RaZnV₂O₇ in No. 87 by ML-r²SCAN -> high-frequency dielectric constant ε_∞ 3.91
Ba₂ZnW₆AuN₄ in No. 38 by ML-r2SCAN+rVV10 -> bulk modulus 150 GPa
melt-quenched amorphous Si-Y-O-N (cation ratio Si:Y = 80:20, N/(N+O) = 0.39) by ML-r2SCAN+rVV10 (remark: a learned potential made the glass) -> Young's modulus (Y) 128 GPa
Bi in No. 225, aluminum dissolved at low concentration by ML-r²SCAN -> ΔH_sol (elemental solute reference) 0.61 eV
Nb in Mo at 650 K by ML-r²SCAN -> ΔG_seg at grain boundaries -0.12 eV
Y in No. 229, platinum dissolved at low concentration by ML-r²SCAN -> ΔH_sol (elemental solute reference) -2.01 eV
LaNi₃Au₂ in No. 191 by ML-r²SCAN -> ω_p 3.66 eV
In₀.₁₂₅Ga₀.₈₇₅As₀.₁₂₅Sb₀.₈₇₅/Al₀.₅₆₂₅Ga₀.₄₃₇₅As₀.₄₃₇₅Sb₀.₅₆₂₅, pseudomorphic on InP(001) by ML-HSE06 + spin-orbit coupling (remark: this method failed a lab check) -> valence band offset of the first layer with respect to the second layer 0.62 eV
HgVS in No. 31 by ML-r²SCAN (remark: without LO-TO splitting) -> highest-frequency Γ mode without LO–TO splitting 384 cm⁻¹
Zn2MnRu2O8 in C2/c by ML-HSE06, on the structure from r2SCAN+U -> high-frequency dielectric constant ε_∞ 6.99
MgNb₈O₆(010) slab in No. 10 by ML-r²SCAN -> E_vac − E_F 3.46 eV
amorphous Au64Al36 oxynitride with 35% N by ML-HSE (remark: a learned potential made the glass) -> predicted bandgap with tail states 2.70 eV
IrTe₂–ML HfSe₂ interface by ML-r2SCAN+rVV10 with HSE06 band edges (remark: this method failed a lab check) -> Schottky barrier to the conduction band 0.30 eV
Ca₇H₁₂Cl₂ in No. 174 by ML-r²SCAN -> modulus of rigidity 37.2 GPa
amorphous HfO₂ covered by Co₃Zn by ML-r²SCAN (remark: a learned potential made the glass; this method failed a lab check) -> metal gate effective work function 4.02 eV
Pnma GdAlO3(001) on Pnnm RuAs2(010) by ML-r2SCAN+rVV10 with HSE06 band edges (remark: 4f levels left out) -> valence band offset of the film with respect to the substrate -2.72 eV
Fe(110)–ML InSe interface by ML-r2SCAN+rVV10 -> rigid work of separation 2.31 J/m^2
K₃Au₃Cl₈ in No. 15, neutral chlorine monovacancy (VCl), Cl-rich conditions by ML-r2SCAN+rVV10 -> E_f 1.43 eV
C₁₅H₁₀ClFO(100) slab in No. 2, from the bulk band edges by ML-HSE -> ionization potential 5.99 eV
YAl₄Ga₃B₄Ir₆ in No. 139 by ML-r²SCAN (remark: without LO-TO splitting) -> highest-frequency Γ mode without LO–TO splitting 780 cm⁻¹
TiN(001)/LaInO₃(001) by ML-r2SCAN+rVV10 with HSE06 band edges -> Schottky barrier to the conduction band 0.85 eV
Li₂AuVSe₂S₂ in No. 31 by ML-HSE -> predicted E_gap 1.92 eV
melt-quenched amorphous W₀.₅₆Sr₀.₂₆Si₀.₁₈Ox by ML-r2SCAN+rVV10 (remark: a learned potential made the glass) -> Young's modulus (Y) 39.7 GPa
La3Ga5IrO14 in P3 by ML-r2SCANh (remark: without LO-TO splitting) -> highest-frequency Γ mode without LO–TO splitting 781 cm⁻¹
Sr5Sb3F in I4/mcm by ML-HSE -> predicted E_gap 1.10 eV
BaAu₂P₄(001) (Fddd) on a PdF₄(110) (Fdd2) substrate, coincidence cell 2 by ML-r2SCAN+rVV10 with HSE06 band edges -> valence band offset of the film with respect to the substrate 1.84 eV
Sr6Mg15Ni17Sn2 in Fm-3m by ML-r²SCAN -> bulk modulus 62 GPa
Ag₂Ti₄O₉ in No. 12, substitutional manganese impurity at the titanium site (MnTi) by ML-HSE (remark: further charges may be stable) -> (0/-) CTL above the VBM 1.21 eV
HfTeS in No. 186 by ML-r2SCAN+rVV10 -> bulk modulus 31.5 GPa
AgAsTeO₆ in No. 163 by ML-r²SCAN -> high-frequency dielectric constant ε_∞ 4.10
BaNdCuTe₃ in No. 63, substitutional rubidium impurity at the barium site (RbBa) by ML-DD-RSH-CAM (remark: further charges may be stable; 4f levels left out) -> (0/-) CTL above the VBM 0.00 eV
body-centered cubic Ta, scandium dissolved at low concentration by ML-r²SCAN -> ΔH_sol (elemental solute reference) 0.85 eV